Estimated by a model fitted to DFT

film of Ni3C(10-14) [R-3c] on TiTc(100) [Pm-3m] by surrogate r2SCAN+rVV10 => ideal work of separation 4.57 J m-2
film of ScPt3(100) [Pm-3m] on FePt(100) [P4/mmm] by surrogate r2SCAN+rVV10 => ideal work of separation 4.53 J m-2
film of LaMg3(110) [Fm-3m] on CaNb2O6(010) [Pbcn] by surrogate r2SCAN+rVV10 (remark: this method failed a lab check: work of separation) => ideal work of separation 1.48 J m-2
film of PaN(100) [Fm-3m] on V(111) [Im-3m] by surrogate r2SCAN+rVV10 => ideal work of separation 3.66 J m-2
film of Ga2O3(01-12) [R-3c] on LaAlO3(11-20) [R-3c] by surrogate r2SCAN+rVV10 => ideal work of separation 1.35 J m-2
film of FeCo(110) [Pm-3m] on Ba3V2O8(01-12) [R-3m] by surrogate r2SCAN+rVV10 (remark: this method failed a lab check: work of separation) => ideal work of separation 0.89 J m-2
film of HoTe(100) [Fm-3m] on TaC(100) [Fm-3m] by surrogate r2SCAN+rVV10 => ideal work of separation 1.31 J m-2
Fm-3m Pd(110) on Cmcm Pd3S(001) by surrogate r2SCAN+rVV10 => ideal work of separation 2.85 J m-2
film of NaCl(100) [Fm-3m] on HfSe2(0001) [P-3m1] by surrogate r2SCAN+rVV10 => ideal work of separation 0.2 J m-2
film of Ti2AlN(0001) [P63/mmc] on Ir3Si(001) [I4/mcm] by surrogate r2SCAN+rVV10 => ideal work of separation 6.93 J m-2
film of Re(10-10) [P63/mmc] on Fe4N(111) [Pm-3m] by surrogate r2SCAN+rVV10 => ideal work of separation 5.59 J m-2
Pm-3n V3Sb(100) on Pm-3n V3Ge(100) by surrogate r2SCAN+rVV10 => ideal work of separation 4.75 J m-2
film of NiPS3(001) [C2/m] on InF3(01-12) [R-3c] by surrogate r2SCAN+rVV10 => ideal work of separation 0.38 J m-2
film of W(110) [Im-3m] on TiSi(210) [Pnma] by surrogate r2SCAN+rVV10 => ideal work of separation 4.2 J m-2
film of Zr(0001) [P63/mmc] on LaCd(111) [Pm-3m] by surrogate r2SCAN+rVV10 => ideal work of separation 2.26 J m-2
film of CsF(100) [Fm-3m] on GeO2(110) [P42/mnm] by surrogate r2SCAN+rVV10 => ideal work of separation 0.46 J m-2
R-3c LaCuO3(01-12) on P-62m Pt2Ge(10-10) by surrogate r2SCAN+rVV10 => ideal work of separation 2.56 J m-2
P63/mmc Re(0001) on P63/m Nb3S4(10-10) by surrogate r2SCAN+rVV10 => ideal work of separation 2.22 J m-2
film of Cu(100) [Fm-3m] on CdS(10-10) [P63mc] by surrogate r2SCAN+rVV10 (remark: this method failed a lab check: work of separation) => ideal work of separation 1.41 J m-2
film of PdSb2(111) [Pa-3] on MoS2(0001) [P63/mmc] by surrogate r2SCAN+rVV10 (remark: this method failed a lab check: work of separation) => ideal work of separation 0.77 J m-2
film of Ta6S(100) [C2/c] on Ti2O(0001) [P-3m1] by surrogate r2SCAN+rVV10 => ideal work of separation 4.08 J m-2
film of Al2O3(01-12) [R-3c] on PbTe(111) [Fm-3m] by surrogate r2SCAN+rVV10 => ideal work of separation 0.47 J m-2
film of BaSnO3(100) [Pm-3m] on SrMg2As2(10-11) [P-3m1] by surrogate r2SCAN+rVV10 => ideal work of separation 1.88 J m-2
film of V6Si5(011) [Ibam] on LaRh2(110) [Fd-3m] by surrogate r2SCAN+rVV10 => ideal work of separation 3.73 J m-2
Fm-3m NiSi2(110) on P6/mmm CoSn(20-21) by surrogate r2SCAN+rVV10 => ideal work of separation 2.23 J m-2
I-4 Cu2ZnGeTe4(001) on I4/m Ba2CaWO6(001) by surrogate r2SCAN+rVV10 => ideal work of separation 1.12 J m-2
film of Ti5Se4(110) [I4/m] on RuO2(101) [P42/mnm] by surrogate r2SCAN+rVV10 => ideal work of separation 2.68 J m-2
film of HfTe2(0001) [P-3m1] on K2PtCl6(111) [Fm-3m] by surrogate r2SCAN+rVV10 (remark: this method failed a lab check: work of separation) => ideal work of separation 0.26 J m-2
film of TaMoN(001) [P4/nmm] on Cu2GeTe3(101) [Imm2] by surrogate r2SCAN+rVV10 => ideal work of separation 1.19 J m-2
film of TiC(100) [Fm-3m] on BeO2H2(011) [P212121] by surrogate r2SCAN+rVV10 (remark: this method failed a lab check: work of separation) => ideal work of separation 0.51 J m-2
film of BaNbO3(100) [Pm-3m] on Be(10-10) [P63/mmc] by surrogate r2SCAN+rVV10 => ideal work of separation 2.11 J m-2
film of PdCoO2(01-12) [R-3m] on As2Se3(010) [P21/c] by surrogate r2SCAN+rVV10 (remark: this method failed a lab check: work of separation) => ideal work of separation 0.6 J m-2